Machine-learning estimates, not calculations

## monoclinic Cu6Sn5(110) deposited on hexagonal Co(0001)
surrogate r2SCAN+rVV10 results
ideal work of separation: 2.64 J/m²

## anti-ThCr2Si2-type Gd2BiO2(101) deposited on orthorhombic CdP2(100)
surrogate r2SCAN+rVV10 results
remark: this method failed a lab check: work of separation
ideal work of separation: 0.75 J/m²

## B35 CoSn(20-21) deposited on orthorhombic Ti6Ge5(110)
surrogate r2SCAN+rVV10 results
ideal work of separation: 3.57 J/m²

## TiSi2(001) [Fddd] deposited on ilmenite-type CaSnO3(01-12)
surrogate r2SCAN+rVV10 results
remark: this method failed a lab check: work of separation
ideal work of separation: 1.74 J/m²

## cubic LaCd(110) deposited on monoclinic Ta2O5(100)
surrogate r2SCAN+rVV10 results
remark: this method failed a lab check: work of separation
ideal work of separation: 1.44 J/m²

## tetragonal Hf2Ge(112) deposited on hexagonal Nb2AlC(0001)
surrogate r2SCAN+rVV10 results
ideal work of separation: 4.4 J/m²

## Ta-terminated Ta2N(0001) (ε-Fe2N type)–Ce(001) interface
surrogate r2SCAN+rVV10 results
remark: this method has passed no lab check, and failed one on pairs that react
ideal work of separation: 3.52 J/m²

## CaCu5-type ThIr5(0001) deposited on body-centered cubic Nb(110)
surrogate r2SCAN+rVV10 results
ideal work of separation: 6.1 J/m²

## cubic LaMg2(111) deposited on trigonal Li2CeN2(0001)
surrogate r2SCAN+rVV10 results
remark: this method failed a lab check: work of separation
ideal work of separation: 0.85 J/m²

## cubic Tl2PtCl6(110) deposited on cubic AlAs(110)
surrogate r2SCAN+rVV10 results
ideal work of separation: 0.45 J/m²

## tetragonal NiSi3P4(102) deposited on rhombohedral Al2O3(01-12)
surrogate r2SCAN+rVV10 results
ideal work of separation: 0.73 J/m²

## orthorhombic CoGe2(201) deposited on orthorhombic OsAs2(010)
surrogate r2SCAN+rVV10 results
remark: this method failed a lab check: work of separation
ideal work of separation: 1.86 J/m²

## Fd-3m ZnAl2O4(100) on P-3m1 SnSe2(0001)
surrogate r2SCAN+rVV10 results
ideal work of separation: 0.3 J/m²

## orthorhombic Ti3B4(001) deposited on cubic ZrRh3(100)
surrogate r2SCAN+rVV10 results
ideal work of separation: 5.1 J/m²

## hexagonal Ru(0001) deposited on cubic ZrRh3(100)
surrogate r2SCAN+rVV10 results
ideal work of separation: 4.78 J/m²

## tetragonal TiAlN2(001) [rock salt (100)] deposited on hcp Er(10-11)
surrogate r2SCAN+rVV10 results
ideal work of separation: 2.71 J/m²

## Cr(110) on TiSi(001) (FeB structure)
surrogate r2SCAN+rVV10 results
remark: this method has passed no lab check, and failed one on pairs that react
ideal work of separation: 3.59 J/m²

## rhombohedral KLaS2(0001) deposited on hexagonal WS2(0001)
surrogate r2SCAN+rVV10 results
ideal work of separation: 0.26 J/m²

## C2/c YNbO4(010) on Pnma YF3(101)
surrogate r2SCAN+rVV10 results
ideal work of separation: 0.76 J/m²

## TaB(101) (CrB type)–RuAl(110) interface
surrogate r2SCAN+rVV10 results
remark: this method has passed no lab check, and failed one on pairs that react
ideal work of separation: 4.1 J/m²

## I41/amd Sn(110) on Pnnm PtGe2(010)
surrogate r2SCAN+rVV10 results
ideal work of separation: 1.61 J/m²

## GaN(11−20) (wurtzite type)–Rh(111) interface
surrogate r2SCAN+rVV10 results
remark: this method failed its lab check
ideal work of separation: 2.43 J/m²

## cubic LaZn(110) deposited on cubic Si(100)
surrogate r2SCAN+rVV10 results
remark: this method failed a lab check: work of separation
ideal work of separation: 2.36 J/m²

## YB-terminated YB2(11−21) (aluminium diboride type)–V(110) interface
surrogate r2SCAN+rVV10 results
remark: this method has passed no lab check, and failed one on pairs that react
ideal work of separation: 4.31 J/m²

## spinel MgSc2S4(100) deposited on monoclinic HfS3(001)
surrogate r2SCAN+rVV10 results
ideal work of separation: 0.14 J/m²

## cubic HfRu(110) deposited on orthorhombic TiSi(001)
surrogate r2SCAN+rVV10 results
ideal work of separation: 3.46 J/m²

## tetragonal InGaAs2(112) [zincblende (110)] deposited on orthorhombic RuAs2(010)
surrogate r2SCAN+rVV10 results
ideal work of separation: 0.91 J/m²

## rhombohedral Sb(0001) deposited on cubic TaC(100)
surrogate r2SCAN+rVV10 results
ideal work of separation: 0.76 J/m²

## L12 PaIr3(100) deposited on orthorhombic BaCl2(001)
surrogate r2SCAN+rVV10 results
remark: this method failed a lab check: work of separation
ideal work of separation: 0.96 J/m²

## CrB-type NiB(111) deposited on trigonal HfS2(0001)
surrogate r2SCAN+rVV10 results
remark: this method failed a lab check: work of separation
ideal work of separation: 0.44 J/m²

## body-centered cubic Nb(111) deposited on CsCl-type HoRh(110)
surrogate r2SCAN+rVV10 results
ideal work of separation: 3.29 J/m²

## CsCl-type ErMg(110) deposited on B1 LiF(100)
surrogate r2SCAN+rVV10 results
remark: this method failed a lab check: work of separation
ideal work of separation: 0.52 J/m²